Surrogate-model predictions

ML-predicted HSE06 predicts that a nearest-neighbor pair of Sr on the Al site and a Cu_Al substitution in α-Al2O3 (R-3c) (remark: shallow levels aren't counted) has a location of ε(0/-1) above the valence band edge of 1.41 eV. ML-HSE06 predicts that a complex of substitutional Na on the Zr sublattice and Nb on the Zr site in monoclinic ZrO2 (remark: shallow levels aren't counted) has a 0/-2 charge-state transition energy above the VBM of 1.42 eV. estimated HSE06 gives the La_Hf-Cu_i complex in polar orthorhombic HfO2 (remark: shallow levels aren't counted) a ε(+2/+1) − E_V of 0.77 eV. ML-predicted HSE06 predicts that a nearest-neighbor pair of a Li interstitial and an extra, interstitial Li atom in α-quartz GeO2 (P3121) (remark: shallow levels aren't counted) has a thermodynamic charge transition level (+2/0) from the valence band of 3.78 eV. ML-estimated HSE06 gives Ge on Ga's site next to interstitial Be in wurtzite GaN (P63mc) (remark: shallow levels aren't counted) a E(+3/+1) − E_VBM of 2.68 eV. ML-predicted HSE06 predicts that Zr on Sr's site next to interstitial Cr in antiferrodistortive SrTiO3 (remark: shallow levels aren't counted) has a (+6/+5) level measured from the valence band maximum of 0.31 eV. ML-estimated HSE06 predicts that a nearest-neighbor pair of interstitial copper and niobium at a zinc site in wurtzite ZnO (remark: shallow levels aren't counted) has a +3/+2 charge-state transition energy above the VBM of 1.48 eV. ML-DFT-HSE06 gives a complex of vanadium at an interstitial site and a vacant oxygen site in cubic In2O3 (remark: shallow levels aren't counted) an ε(+4/+3) − Ev of 1.55 eV. ML-HSE06 predicts that one Ta atom in place of a host La atom directly beside S at a site normally held by O in rhombohedral LaAlO3 (remark: shallow levels aren't counted) has a position of the +1/0 level above the VBM of 4.41 eV. ML-predicted HSE06 predicts that In on Al's site next to interstitial H in wurtzite AlN (remark: shallow levels aren't counted) has a +1/-1 level, VBM-referenced of 3.22 eV. ML-HSE06 gives W on In's site next to Zr on In's site in cubic InP (F-43m) (remark: shallow levels aren't counted) a ε(+2/+1) referenced to the valence band edge of 1.01 eV. ML-predicted HSE06 gives the 1NN complex of Lu at a site normally held by Ga with substitutional Zn on the Ga site in beta-Ga2O3 (remark: shallow levels aren't counted) a location of ε(0/-1) above the valence band edge of 1 eV. ML-HSE06 predicts that Ge occupying one C site adjacent to the Zn_C substitutional defect in diamond (remark: shallow levels aren't counted) has a (+1/0) level measured from the valence band maximum of 0.29 eV. ML-predicted HSE06 predicts that S on the O site beside Na at a Si site in alpha-quartz SiO2 (P3221) (remark: shallow levels aren't counted) has a thermodynamic charge transition level (+2/+1) from the valence band of 2.11 eV.